ML estimates for real and hypothetical materials (not first-principles results).

Within ML-DD-RSH-CAM with spin-orbit coupling, NaNiZrO3 (Pnma) is found to have a predicted band gap of 3.49 eV.